Ac3Al2CdH3Se7 (Imm2, #44), at 300 K by ML-r²SCAN+rVV10 => isotopically pure lattice thermal conductivity 1.8 W/(m·K)
BaLa2SrO5 (P4/mbm, #127) by ML-r2SCAN => mh 1.9 m_0
Sr4Pt3Zn (Pmm2, #25), platinum–zinc anti-site defect pair, charge: 0 by ML-r2SCAN => swap energy ΔE_swap for two nearby atoms 0.7 eV
crystalline Nb3Ru on top of amorphous ZrO2, with 4.5 interfacial O atoms per nm² by ML-r2SCAN (remark: a learned potential made the glass; this method failed a lab check) => gate electrode EWF 3.9 eV